Estimated by a model fitted to DFT

ML-predicted HSE06 gives Re on Hf's site next to interstitial Li in monoclinic HfO2 (remark: shallow levels aren't counted) a ε(0/-1) − E_V of 4.6 eV.